Estimates, from a fitted model

Columns: ML-estimated fundamental gap [eV]; ML-estimated formation enthalpy [eV/atom]; ML-estimated highest phonon frequency [cm⁻¹]; ML-estimated Debye temperature [K]; ML-estimated thermal conductivity κ [W/(cm K)]
Li1.85H0.15PtO3 is 2.27 -1.5 754 380 0.0441
As4F13Na is 5.90 -2.3 685 225 0.0093
La2RhTeO6 is 1.85 -2.5 693 331 0.0161
Rb2Tb2Ti3O10 is 3.35 -3.3 842 451 0.0165
Lu0.7Dy0.3VO4 is 3.64 -3.1 908 406 0.063
Cd(LiO)2 is 3.78 -1.8 531 480 0.060
AgScTe2 is 0.79 -0.9 212 184 0.0100
RbBa2BiCl2O3 is 3.62 -2.3 591 188 0.0090
SrAg2SiSe4 is 1.60 -0.9 402 183 0.00499
Cd3SbS4Br is 2.34 -0.65 336 195 0.0068
LiCdAs is 0.60 -0.55 261 299 0.0437
Cd0.3Hg2.7Te2Cl2 is 2.43 -0.53 255 121 0.00293
Cs0.4Rb1.6CaO2 is 3.97 -2.0 422 244 0.0122
monoclinic Mn(NCO)2 (C2/m, monoclinic) is 4.69 -0.77 2210 345 0.0351
Mg(YTe2)2 is 1.72 -1.5 225 189 0.0177
Cs2Ba6Sc3Cr4O19 is 2.29 -3.0 777 369 0.0165
Co6AsO5F is 2.21 -1.3 630 412 0.0353
Ca0.0181Ba1.7939H2.618Br (P-3m1) is 3.04 -1.2 921 228 0.0185
Hg7.5As4Cl5.9F0.1 is 1.78 -0.48 300 139 0.0055
Mg2.4Zn0.6AsN is 1.44 -0.75 516 475 0.0371
SrNbPSe2 is 0.77 -1.3 361 242 0.0142
Na2SrGeSe4 (R3c) is 2.70 -1.3 289 205 0.0096
Cl3CsPd is 2.19 -1.4 332 143 0.0097
MgAg2GeSe4 is 1.85 -0.54 309 191 0.0051
K2HgSe2O6 is 3.76 -1.3 801 232 0.0103
CuBi3S4NO18 is 2.83 -1.4 1462 290 0.0176
Lu0.55Dy0.45VO4 is 3.63 -3.2 906 407 0.065
Eu3DyInSe4Cl4 is 2.00 -2.2 259 201 0.0095
Rb0.96Ag0.04SmS2 is 3.44 -2.1 257 255 0.0175
Cu1.8Se0.9S0.1 is 1.50 -0.19 271 204 0.0104
RbLuS1.98Te0.02 is 3.87 -2.1 281 260 0.0254
Mg7Mn3Nb2Ge6N18 is 2.75 -0.78 841 563 0.056